Surrogate-model predictions

* Fm-3m Ag(110) on Pnma HfSi(001): ML-estimated r²SCAN+rVV10 work of separation 2.3 J/m²
* trigonal SrMg$_{2}$Bi$_{2}$(10$\bar{1}$1) grown on SnSe(100) (Pnma): ML-estimated r²SCAN+rVV10 work of separation 0.5 J/m²
* rhombohedral CaCN$_{2}$(01$\bar{1}$2) grown on TiO$_{2}$(112) (I4$_{1}$/amd): ML-estimated r²SCAN+rVV10 work of separation 0.6 J/m²
* Fm-3m CaO(100) on I4/mmm Sr3Ti2O7(001): ML-estimated r²SCAN+rVV10 work of separation 0.6 J/m²
* film of W(110) on NbSi$_{2}$(0001) (C40 type): ML-estimated r²SCAN+rVV10 (remark: this method has passed no lab check, and failed one on pairs that react) work of separation 4.9 J/m²
* tetragonal FePt(100) grown on foordite SnNb$_{2}$O$_{6}$(100): ML-estimated r²SCAN+rVV10 (remark: this method failed a lab check: work of separation) work of separation 1.3 J/m²
* Pnma Ni2Si(001) on Fd-3m LaRu2(111): ML-estimated r²SCAN+rVV10 work of separation 3.2 J/m²
* trigonal PtSe$_{2}$(0001) grown on tetragonal Li$_{2}$CN$_{2}$(101): ML-estimated r²SCAN+rVV10 (remark: this method failed a lab check: work of separation) work of separation 0.3 J/m²
* rhombohedral RbLuSe$_{2}$(11$\bar{2}$0) grown on rhombohedral RbHoS$_{2}$(11$\bar{2}$0): ML-estimated r²SCAN+rVV10 work of separation 0.5 J/m²
* cubic VH$_{2}$(111) grown on trigonal BaSb$_{2}$O$_{6}$(10$\bar{1}$1): ML-estimated r²SCAN+rVV10 (remark: this method failed a lab check: work of separation) work of separation 1.9 J/m²
* rhombohedral Ba$_{3}$As$_{2}$O$_{8}$(01$\bar{1}$2) grown on cubic Ge(100): ML-estimated r²SCAN+rVV10 work of separation 0.7 J/m²